Surrogate-model predictions

| Compound | Method | Remark | Ideal work of separation [J/m2] |
|---|---|---|---|
| orthorhombic Pd₃Te₂(110)/α-Ga(111) interface | ML-r2SCAN+rVV10 | - | 2.02 |
| cubic Pd₁₃Te₃(100)/hcp Lu(0001) interface | ML-r2SCAN+rVV10 | - | 4.31 |
| corundum-type In₂O₃(112̄0)–TiAl(101) interface | ML-r2SCAN+rVV10 | this method failed a lab check: a work of adhesion's change between two substrates | 3.26 |
| Im-3m Nb(110) on Pnma PtGe(011) | ML-r2SCAN+rVV10 | - | 3.42 |
| Pm-3m LuPd(110) on Fm-3m Pt(110) | ML-r2SCAN+rVV10 | - | 4.76 |
| orthorhombic BiInO₃(010)/sillenite Bi₁₂GeO₂₀(110) interface | ML-r2SCAN+rVV10 | - | 0.75 |
| hexagonal BaAg₅(101̄0)/hexagonal InN(101̄0) interface | ML-r2SCAN+rVV10 | this method failed a lab check: work of separation | 2.03 |
| Im-3m Li(110) on Pm-3m ScF3(110) | ML-r2SCAN+rVV10 | this method failed a lab check: work of separation | 0.97 |
| Fm-3m NiSi2(110) on P21/m HfSe3(10-1) | ML-r2SCAN+rVV10 | this method failed a lab check: work of separation | 0.73 |
| cubic LaMg(100)/orthorhombic Sr₃Sn₂O₇(100) interface | ML-r2SCAN+rVV10 | this method failed a lab check: work of separation | 1.68 |
| tetragonal MoO₂(101)/cubic CuBr(110) interface | ML-r2SCAN+rVV10 | this method failed a lab check: work of separation | 0.52 |
| hcp Os(0001)/orthorhombic Si₂CN₄(100) interface | ML-r2SCAN+rVV10 | this method failed a lab check: work of separation | 2.21 |
| tetragonal Ir₃Si(110)/tetragonal AlGaAs₂(100) [zincblende (110)] interface | ML-r2SCAN+rVV10 | this method failed a lab check: work of separation | 3.7 |
| orthorhombic CaAg(001)/orthorhombic Ag₃Sn(100) interface | ML-r2SCAN+rVV10 | - | 1.66 |
| Pm-3m CoGa(110) on P63/mmc MnBi(10-10) | ML-r2SCAN+rVV10 | - | 1.67 |
| fcc Co(100)/cubic YPt₃(111) interface | ML-r2SCAN+rVV10 | - | 3.38 |
| tetragonal TiAl(110)/C15 YRh₂(100) interface | ML-r2SCAN+rVV10 | - | 3.75 |
| cubic MgS(100)/rhombohedral Ba₂NF(101̄4) interface | ML-r2SCAN+rVV10 | - | 0.74 |
| Si-terminated W₅Si₃(110)–CuPd(110) interface | ML-r2SCAN+rVV10 | this method has passed no lab check, and failed one on pairs that react | 3.57 |
| tetragonal Pd₄Se(100)/D0a TaNi₃(001) interface | ML-r2SCAN+rVV10 | - | 4 |
| cubic BaSnO₃(110)/tetragonal AlInAs₂(112) [zincblende (110)] interface | ML-r2SCAN+rVV10 | - | 1.63 |
| monoclinic TiS₃(101̄)/cubic Si(111) interface | ML-r2SCAN+rVV10 | - | 1.72 |
| Im-3m Ta(100) on I41md TaP(103) | ML-r2SCAN+rVV10 | - | 4.05 |
| orthorhombic SrHfO₃(010)/tetragonal CdGeAs₂(100) interface | ML-r2SCAN+rVV10 | - | 1.2 |